Crystal	Symmetry	Theory	Color coordinate L*
CaZrTiSi	P4mm	ML-r2SCAN	75.9
SrYAg5Ru3	R3m	ML-r2SCAN	80.8
CrThN2	P4/mmm	ML-r2SCAN	62.9
Pu2Zr3Ti3S	P4/nmm	ML-r2SCAN	79.8
Ag2In5	I4/mmm	ML-r2SCAN	94.9
La3CoZn2	Pnma	ML-r2SCAN	81.6
Ba3Pt2Ti2	Fdd2	ML-r2SCAN	75.6
Hf16InPd3Pt4	Cmmm	ML-r2SCAN	79.5
CuPd6Te	P4/mmm	ML-r2SCAN	83.5
Ba3Ga6Ir6RuRh2	P-6	ML-r2SCAN	78.9
NbTa2Ir6	C222	ML-r2SCAN	79.7
Rh8Nb5B4	Cmmm	ML-r2SCAN	81.3